Surrogate-model predictions for known or invented materials (not calculations):

With ML-r2SCAN meta-GGA, we obtain for Eu3O4Br(010) surface (space group Cmcm, no. 63) an ionization potential of 5.71 eV.
With ML-r2SCAN+rVV10, we obtain for P63/mmc BaAgP(0001) on Pmc21 ScAlN2(100) [wurtzite (11-20)] (remark: this method failed a lab check) a work of separation of 0.80 J/m2.
Calculations on the Hg0.5625Cd0.4375S0.75Se0.25/In0.625Al0.1875Ga0.1875As heterojunction, pseudomorphic on GaAs0.5Sb0.5(001) with ML-HSE06+SOC (remark: this method failed a lab check) yield a ΔEc (second layer relative to the first layer) of 0.63 eV.
With ML-r2SCAN+rVV10, we obtain for Ti(0001) in contact with aluminium diboride-type MgB2(10−11) (remark: this method failed a lab check) a work of separation of 3.94 J/m2.
Calculations on HgZn4Te5 (space group P-43n, no. 218) (at 300 K) with ML-r2SCAN+rVV10 yield an isotopically pure lattice thermal conductivity of 3.15 W/mK.
Calculations on the β-(Al0.625Ga0.375)2O3/β-Al1.25In0.25Ga0.5O3 heterojunction, pseudomorphic on β-Ga2O3(010) with an ML model of a dielectric-dependent hybrid+SOC (remark: this method failed a lab check) yield a ΔEv (first layer relative to the second layer) of 0.08 eV.
With ML-r2SCAN meta-GGA, we obtain for YFeZn4 (space group P42/mnm) a plasma energy of 2.93 eV.
With ML-r2SCAN meta-GGA, we obtain for Nb7Ir(110) surface (space group Fm-3m, no. 225) a surface energy σ of 2.58 J/m2.
With an ML model of a learned potential, we obtain for a-Si24.3Al8.8La2.1O64.9 a density of 2.56 g/cm^3.
Calculations on Ti3Rh5 on Si(001), with segregated P with ML-r2SCAN meta-GGA yield an interfacial energy γ of 0.09 J/m2.
Calculations on ScHf4N4 (space group P3m1, no. 156) with ML-r2SCAN meta-GGA yield a formation energy from the elements of -1.79 eV/atom.
With ML-r2SCAN with HSE06 band edges, we obtain for Sc-site Co in yttrium scandate (space group P63cm, no. 185) (remark: further charges may be stable) a (−1/0) defect level above the top of the valence band of 2.31 eV.